# Predictions of a model fitted to DFT for known or invented materials (not calculations)

With ML-r2SCAN+rVV10, we obtain for Cs5K5Nb2Se8Br4 [Amm2] a me* of 2.60 m₀.